These calculated values have been blurred a little, so none is exact.

This section concerns migration of the N_O–V_O pair in bixbyite yttrium(III) oxide (Ia-3, q = +1), whose top of the highest hop in which the guest moves in approximate HSE06 is 1.2 eV.
For a system consisting of migration of the F_O–V_O pair in bixbyite scandium(III) oxide (Ia-3, q = +1) (remark: At the highest saddle the closed shell isn't the lowest electronic state), the approximate HSE06 top of the highest hop in which the guest moves is about 2.1 eV.
Our approximate r²SCAN estimate of the top of the highest hop in which the guest moves for migration of the Re_Au–V_Au pair in gold (Au) is 1.86 eV.
Going by approximate r²SCAN, the top of the highest hop in which the guest moves for migration of the F_O–V_O pair in tetragonal zirconium oxide (P42/nmc, q = +1) (remark: At the highest saddle the closed shell isn't the lowest electronic state) should be about 2.01 eV.
The predicted top of the highest hop in which the guest moves for migration of the Sc_Ge–V_Ge pair in rutile germanium oxide (P42/mnm, q = -5) (remark: The guest and the vacancy have formal charges of one sign, so they may repel, and be kept together only by the definition), using approximate HSE06, is about 2.7 eV.
Question: For migration of the Cu_Ca–V_Ca pair in fluorite-type calcium fluoride (Fm-3m, q = -2, unpaired electrons: 1), what is the top of the highest hop in which the guest moves in approximate HSE06? Answer: about 1.42 eV.
For a system consisting of migration of the Te_As–V_As pair in zinc-blende boron arsenide (F-43m, q = -2) (remark: In r2SCAN the search met a form with two or more host atoms on other elements' sites, 8.0 eV under the path's top; The r2SCAN search in 64 sites also met a path whose top is at only about 7.8 eV; The program warned of excitonic_instability at the lowest form or on the highest hop, so an electronic state may not be the lowest), the approximate HSE06 top of the highest hop in which the guest moves is about 7.77 eV.
If approximate HSE06 is used for migration of the Zr_Ti–V_Ti pair in anatase titania (I41/amd, q = -4) (remark: The r2SCAN search in 96 sites also met a path whose top is at only about 2.0 eV), the resulting top of the highest hop in which the guest moves is about 3.42 eV.
For migration of the Cr_Cu–V_Cu pair in copper (Cu), we find the approximate r²SCAN top of the highest hop in which the guest moves to be about 0.9 eV.
For the top of the highest hop in which the guest moves of migration of the As_Si–V_Si pair in 3C-silicon carbide (F-43m, q = +1) (remark: In r2SCAN the search met a form with two or more host atoms on other elements' sites, 2.7 eV under the path's top; The program warned of excitonic_instability at the lowest form or on the highest hop, so an electronic state may not be the lowest; At the highest saddle the closed shell isn't the lowest electronic state; If the spin changes on the way, to 2 unpaired electrons, the barrier in r2SCAN could be as low as 5.59 eV; If the spin changes on the way, to 2 unpaired electrons, the barrier in HSE06 could be as low as 6.25 eV), approximate HSE06 yields about 6.9 eV.
Entry for migration of the Ge_Ta–V_Ta pair in rock-salt tantalum monocarbide (Fm-3m) (remark: The lowest form has the vacancy as far from the guest as the definition allows, so they may repel, and be kept together only by the definition): approximate r²SCAN top of the highest hop in which the guest moves = 1.63 eV.
Question: For migration of the In_Rh–V_Rh pair in metallic rhodium (Rh), what is the top of the highest hop in which the guest moves in approximate r²SCAN? Answer: about 1.10 eV.
For migration of the Ge_Ti–V_Ti pair in anatase titania (I41/amd, q = -4) (remark: The r2SCAN search in 96 sites also met a path whose top is at only about 2.0 eV), the approximate HSE06 top of the highest hop in which the guest moves is 2.2 eV.
The approximate r²SCAN top of the highest hop in which the guest moves for vacancy-mediated vanadium diffusion on the Ni sublattice in nickel (Ni) is 0.4 eV.
In this work, the top of the highest hop in which the guest moves for Zr migration by the vacancy mechanism in W (Im-3m, bcc, on W's site, paired with a vacancy of W) at the approximate r²SCAN level is 0.43 eV.
Next is migration of the Mg_B–V_B pair in zinc-blende boron nitride (F-43m, q = -4) (remark: The guest and the vacancy have formal charges of one sign, so they may repel, and be kept together only by the definition), where approximate HSE06 puts the top of the highest hop in which the guest moves at about 0.6 eV.
For a system consisting of migration of the Nb_Sn–V_Sn pair in rutile stannic oxide (P42/mnm, q = -3), the approximate HSE06 top of the highest hop in which the guest moves is 2.78 eV.
System: migration of the Y_Hf–V_Hf pair in monoclinic hafnium dioxide (P21/c, q = -5) (remark: The guest and the vacancy have formal charges of one sign, so they may repel, and be kept together only by the definition); functional: approximate r²SCAN; top of the highest hop in which the guest moves: about 2.33 eV.
